Calculated results with some random noise added

gallium monoarsenide (GaAs), Be<sub>Ga</sub>–B<sub>Ga</sub> / approximate DFT-HSE06 / binding energy (positive if they attract) (B_Ga(0) + Be_Ga(-1) → B_Ga–Be_Ga(-1)): 0.15 eV
hafnium zirconate (HfZrO<sub>4</sub>) (space group Pc), W<sub>Hf</sub>–Sr<sub>Hf</sub>, ordered alloy structure / approximate DFT-HSE06 / transition level above valence band (0/-1): 3.31 eV
monoclinic hafnium(IV) oxide, Ta<sub>Hf</sub>–Al<sub>Hf</sub> / approximate DFT-HSE06 / transition level below conduction band (-1/-2): 0.08 eV
zinc monoxide (ZnO), diffusion of interstitial Ge, doubly positive / approximate DFT-r2SCAN (remark: In r2SCAN a form with the displaced host atom further from the guest, or the host further rearranged, lies up to 0.3 eV below the lowest compact form) / migration barrier (within the (0 0 1) plane): 0.97 eV
alpha-aluminum(III) oxide (space group R-3c), Y<sub>Al</sub>–Si<sub>Al</sub> / approximate DFT-HSE06 (remark: Si_Al–Y_Al(-3) may not be converged; some electrons of Si_Al–Y_Al(-3) may be the host's own) / transition level above valence band (-1/-3): 7.7 eV
bixbyite scandium sesquioxide, diffusion of interstitial Pt, net charge 0 / approximate DFT-r2SCAN / migration barrier (in all three dimensions): 1.19 eV
gallium(III) antimonide (GaSb), diffusion of interstitial Hf, doubly positive, unpaired electrons: 2 / approximate DFT-r2SCAN (remark: If the spin changes on the way, to 0 unpaired electrons, the barrier in r2SCAN could be as low as 1.38 eV) / migration barrier (in all three dimensions): 1.14 eV
low quartz (silicon(IV) oxide), P<sub>Si</sub>–Ga<sub>Si</sub> / approximate DFT-HSE06 / binding energy (positive if they attract) (Fermi level at mid-gap): 1.5 eV
indium gallium zinc oxide (InGaZnO<sub>4</sub>) (space group P2/m), Mg<sub>Zn</sub>–Li<sub>Zn</sub>, ordered alloy structure / approximate DFT-HSE06 / binding energy (positive if they attract) (Li_Zn(0) + Mg_Zn(0) → Li_Zn–Mg_Zn(0)): 0.18 eV
rhombohedral lanthanum aluminium oxide, Sr<sub>La</sub>–Si<sub>Al</sub> / approximate DFT-HSE06 / binding energy (positive if they attract) (between neutral defects): 5.23 eV
beta-gallium sesquioxide (space group C2/m), O<sub>i</sub>–Al<sub>Ga</sub> / approximate DFT-HSE06 / transition level above valence band (+1/0): 1.17 eV
C (space group Fd-3m), As on C's site next to Mg on C's site / approximate DFT-HSE06 / transition level above valence band (0/-1): 3.43 eV
hexagonal La2O3 (space group P-3m1), vacancy of O next to interstitial H / approximate DFT-HSE06 (remark: the atom fills the vacancy) / binding energy (positive if they attract) (v_O(+2) + H_i(-1) → v_O–H_i(+1)): 1.37 eV
monoclinic zirconium(IV) oxide, diffusion of interstitial Co, doubly positive, unpaired electrons: 1 / approximate DFT-HSE06 (remark: If the spin changes on the way, to 3 unpaired electrons, the barrier in r2SCAN could be as low as 2.90 eV; If the spin changes on the way, to 3 unpaired electrons, the barrier in HSE06 could be as low as 2.59 eV) / migration barrier (along [1 0 1]): 3.25 eV
elemental silicon (Si), S<sub>Si</sub>–Ge<sub>Si</sub> / approximate DFT-HSE06 / binding energy (positive if they attract) (Ge_Si(0) + S_Si(+1) → Ge_Si–S_Si(+1)): 0.12 eV
cadmium(II) telluride (CdTe), Na<sub>Cd</sub>–Cl<sub>Te</sub> / approximate DFT-HSE06 / binding energy (positive if they attract) (Cl_Te(+1) + Na_Cd(-1) → Cl_Te–Na_Cd(0)): 0.86 eV
BN (space group F-43m), In migration by the interstitial mechanism, zinc-blende, charge +1 / approximate DFT-r2SCAN / migration barrier (in all three dimensions): 6.42 eV
zinc-blende carborundum, V<sub>C</sub>–V<sub>C</sub> / approximate DFT-HSE06 / transition level above valence band (+4/+3): 0.57 eV
aluminium nitride (AlN), Zr<sub>Al</sub>–Ca<sub>Al</sub> / approximate DFT-HSE06 / transition level below conduction band (+2/+1): 5.79 eV
rutile tin(IV) oxide, diffusion of interstitial Ge, net charge +4 / approximate DFT-r2SCAN / migration barrier (along [0 0 1]): 0.67 eV
molybdenite (moly disulfide) (space group P6<sub>3</sub>/mmc), V<sub>Mo</sub>–O<sub>S</sub> / approximate DFT-HSE06 / binding energy (positive if they attract) (O_S(0) + v_Mo(-2) → O_S–v_Mo(-2)): 0.59 eV
CaF2 (space group Fm-3m), O on F's site next to interstitial H / approximate DFT-HSE06 / transition level above valence band (+1/0): 1.6 eV
germanium (Ge), diffusion of the O<sub>Ge</sub>-V<sub>Ge</sub> complex, net charge 0 / approximate DFT-r2SCAN (remark: At the lowest form or the saddle a carrier is only weakly bound, and spreads over much of the supercell) / migration barrier (in all three dimensions): 1.25 eV
rutile GeO2 (space group P42/mnm), vacancy of Ge next to a vacancy of O / approximate DFT-HSE06 (remark: v_Ge–v_O can rearrange into a lower defect; v_Ge(0) can rearrange into a lower defect; the host may rearrange around v_Ge(0); v_Ge can rearrange into a lower defect) / binding energy (positive if they attract) (between neutral defects): 4.86 eV